Neural-network predictions for materials that may not exist

[ML-r²SCAN+U and HSE06] orthorhombic Fe2GaO7Sr2Y [Ima2]: refractive index = 2.0
[ML-r²SCAN] monoclinic NOSe2Y3 [C2/m]: electron Frohlich coupling = 2.2
[ML-r²SCAN] trigonal Ni7O16Ru [P-3m1]: largest atomic moment = 1.3 μB
[ML-r²SCAN] rhombohedral AuCu3Ni3 [R-3]: mean interband ε2 from 800 to 2500 nm = 42